Estimates, from a fitted model

For each compound: ML-estimated room-temperature thermal conductivity [W/(m K)]; ML-estimated atomic volume [Å³]
K6Bi4BI12Cl9: 0.269 37.0
KLu7Se11: 1.78 27.2
Na2H2C3S2O7F6: 1.09 12.64
Ca2Co0.1Mn0.9GaO5.05: 3.79 12.27
NCl3: 1.58 25.0
TbYbS3: 1.45 22.1
MgC3O4N4H6: 2.03 10.09
tetragonal Na6TiSO8 (I4_1/amd): 1.82 12.50
Yb0.02Mg0.85Zn0.15SiN2O0.03: 12.2 10.78
KPb2Br5: 0.394 31.4
Fe2Se3: 3.04 18.20
ScAgS2: 1.37 19.86
Tl2Ga2Hg3Sb3Se13: 0.374 28.0
Ca0.8Eu0.2Bi2S4: 0.76 25.0
Sm3Sc5O12: 3.43 12.61
orthorhombic Sb0.05Bi0.95SI (Pnma): 0.70 30.1
RbAgSe: 0.88 28.4
YbNi2Bi4: 10.2 23.8
Cs0.4K0.6F: 1.40 22.0
KYMo2Pb2O10: 1.25 15.78
Cs3Ag2Bi3Te7: 0.345 37.2
V6Si7Ni16: 3.62 11.68
NaY(TeO4)2: 2.77 12.62
Nb2PdSe6: 5.5 21.4